Crystal & Symmetry & Case & Theory & Result \\
\hline
NiSb2O6 & P-31m & - & ML-r²SCAN+U & elastic tensor component C33 179 GPa \\
Ag3 In2 Sr3 & No. 63 & - & ML-r²SCAN & imaginary part of the interband dielectric function at 1 eV 34.3 \\
Bi2 Ni1 Ru1 Zr2 & No. 122 & at 300 K & ML-r²SCAN & lattice thermal conductivity along the c axis 10.1 W/(m K) \\
Im-3m K(110) on Ccce AuSn4(010) & - & - & ML-r²SCAN+rVV10 & minimum distance across the interface d_min 3.34 Å \\